A fitted model's guesses for real and hypothetical materials (not first-principles results):

Task: estimate the ML-r2SCAN result for the (001) surface of AuSn4 (I41/a).
Answer: energy of hydrogen adsorption with the regularized-restored SCAN (r²SCAN) functional 0.4 eV